{"compound": "V₃Mn₂Ru", "space_group": "P4/mmm", "method": "ML-r2SCAN meta-GGA", "phonon-limited resistivity at 300 K [μΩ cm]": 16.6}
{"compound": "hafnium", "space_group": "P6₃/mmc", "system": "dilute Ru impurity", "method": "ML-r2SCAN meta-GGA", "heat of solution from its element [eV]": 0.50}
{"compound": "ordered Mg₀.₁₂₅Zn₀.₈₇₅O", "space_group": "Cm", "system": "H interstitial defect", "method": "an ML model of the study of a defect (r2SCAN, against HSE06's band edges)", "remark": "further charges may be stable", "defect's formation energy in mid-gap, under the growth that favours it [eV]": 0.56}
{"compound": "rhombohedral MoS₂(0001) on tetragonal ZrO₂(100)", "method": "ML-r2SCAN+rVV10 with HSE06 band edges", "valence offset (film less substrate) [eV]": 1.29}
{"compound": "Al₄As₂Se₃", "space_group": "Cc", "system": "neutral Se vacancy, Se-rich", "method": "ML-r2SCAN meta-GGA", "defect formation energy [eV]": 3.08}
{"compound": "CoPt₃(0001) surface", "space_group": "R-3", "method": "ML-r2SCAN meta-GGA", "surface energy [J/m2]": 1.46}
{"compound": "Mn₇Zn₃In₆AgRu₆", "space_group": "Pca2₁", "method": "ML-r2SCAN meta-GGA", "bulk modulus [GPa]": 125}
{"compound": "Rb3Au", "space_group": "P21/m", "system": "(100) surface", "method": "ML-r2SCAN meta-GGA", "surface energy [J/m2]": 0.08}
{"compound": "Ca₂Co₃ZnGe₄(112) surface", "space_group": "P-4m2", "method": "ML-r2SCAN meta-GGA", "surface energy [J/m2]": 1.07}
{"compound": "RbTlCeBr₆", "space_group": "P-31c", "method": "ML-r2SCAN+rVV10", "hole mass [m_e]": 6.1}
{"compound": "BiHP₄O₁₂", "space_group": "P-3", "method": "ML-r2SCAN meta-GGA", "hole mass [m_e]": 4.6}
{"compound": "β-(InₓGa₁₋ₓ)₂O₃ (x = 0.25)/β-(InₓGa₁₋ₓ)₂O₃ (x = 0.125) heterojunction, pseudomorphic on β-Al₀.₂₅In₀.₂₅Ga₁.₅O₃(−201)", "method": "an ML model of a dielectric-dependent hybrid with spin–orbit coupling", "remark": "this method failed a lab check", "electron barrier from the first layer into the second [eV]": 0.08}